Rough figures, taken from calculations and perturbed at random.

For an interstitial oxygen impurity at the film-substrate interface of Si0.5Ge0.5 on Si(001) (1.69×10¹⁴ cm⁻²) (remark: the alloy is an ordered stand-in), the segregation energy (from the interior of Si) at the approximate DFT-r2SCAN level of theory is about -0.16 eV.
If approximate DFT-HSE06 is used for Te in place of Ge or Si at the interface of Ge on Si(001) (1.69×10¹⁴ per cm²), the resulting segregation energy (from the interior of Si) is 0.06 eV.
System: manganese incorporated on aluminum, gallium or indium sites at the interface between In0.5Al0.5As and the In0.5Ga0.5As(001) substrate (1.44×10¹⁴ cm⁻²); functional: approximate DFT-HSE06; segregation energy (from the interior of In0.5Ga0.5As): 0.0 eV.
For Ge substituting for Al or Ga at the Al0.25Ga0.75N/GaN(0001) interface (0.95×10¹⁴ cm⁻²), we find the approximate DFT-r2SCAN segregation energy (from the interior of GaN) to be 0.04 eV.
Modelling C in place of Ge or Si at the interface of Ge on Si0.25Ge0.75(001) (1.59×10¹⁴ per cm²) (remark: the alloy is an ordered stand-in) with approximate DFT-r2SCAN, one finds that the segregation energy (from the interior of Ge) is about -0.2 eV.
Our approximate DFT-r2SCAN estimate of the segregation energy (from the interior of Si) for interstitial hydrogen at the interface of germanium grown on (111)-oriented silicon (1.95×10¹⁴ cm⁻²) is -0.04 eV.
For the segregation energy (from the interior of In0.25Ga0.75As) of H_i at the In0.25Ga0.75As/GaAs(001) heterointerface (1.56×10¹⁴ cm⁻²), approximate DFT-HSE06 yields about 0.03 eV.
The approximate DFT-r2SCAN number for the segregation energy (from the interior of Si0.5Ge0.5) of the Si0.5Ge0.5/Si(111) heterostructure with an interfacial Ge or Si atom replaced by Al (0.65×10¹⁴ cm⁻²) (remark: the alloy is an ordered stand-in) is 0.01 eV.
In this work, the segregation energy (from the interior of Si0.5Ge0.5) for the Si0.5Ge0.5/Si(001) heterostructure with an interfacial Ge or Si atom replaced by Sn (1.69×10¹⁴ cm⁻²) (remark: the alloy is an ordered stand-in) at the approximate DFT-r2SCAN level is -0.04 eV.
For a system consisting of Mg_Ge or Mg_Si at the Ge/Si0.25Ge0.75(001) heterointerface (1.59×10¹⁴ cm⁻²) (remark: the alloy is an ordered stand-in), the approximate DFT-HSE06 segregation energy (from the interior of Ge) is about 0.10 eV.
Note that the approximate DFT-HSE06 segregation energy (from the interior of Si0.5Ge0.5) for Li as an interstitial at the interface of Si0.5Ge0.5 on Si(111) (1.95×10¹⁴ per cm²) (remark: the alloy is an ordered stand-in) is 0.06 eV.
In approximate DFT-r2SCAN, the segregation energy (from the interior of In0.5Ga0.5As) associated with Sc substituting for Ga or In at the In0.5Ga0.5As/InP(001) interface (0.72×10¹⁴ cm⁻²) is -0.26 eV.
Next is N in place of As at the interface of In0.25Ga0.75As on GaAs(001) (1.56×10¹⁴ per cm²), where approximate DFT-r2SCAN puts the segregation energy (from the interior of In0.25Ga0.75As) at 0.1 eV.
